Surrogate-model predictions

At the ML-estimated r²SCAN+rVV10 level, hexagonal Ti<sub>3</sub>Al(0001) on top of hexagonal Ru(0001) shows a work of separation of 5.5 J/m^2. According to ML-estimated r²SCAN+rVV10, hexagonal Be(0001) on top of monoclinic TaSe<sub>3</sub>(10-1) has a work of separation of 0.4 J/m^2. At the ML-estimated r²SCAN+rVV10 level, hexagonal MoSe<sub>2</sub>(0001) on top of rhombohedral RbLuS<sub>2</sub>(0001) shows a work of separation of 0.3 J/m^2. According to ML-estimated r²SCAN+rVV10, cubic ScS(100) on top of cubic ScPd<sub>3</sub>(100) has a work of separation of 2.3 J/m^2. According to ML-estimated r²SCAN+rVV10, orthorhombic PdSi(101) on top of orthorhombic Ca<sub>2</sub>Sn(001) (remark: this method failed a lab check: work of separation) has a work of separation of 1.8 J/m^2. At the ML-estimated r²SCAN+rVV10 level, cubic Li(110) on top of tetragonal BaHI(001) (remark: this method failed a lab check: work of separation) shows a work of separation of 0.3 J/m^2. At the ML-estimated r²SCAN+rVV10 level, hexagonal VB<sub>2</sub>(10-11) on top of tetragonal FePt(100) shows a work of separation of 4.4 J/m^2. At the ML-estimated r²SCAN+rVV10 level, cubic Ge(110) on top of orthorhombic InS(100) shows a work of separation of 1 J/m^2.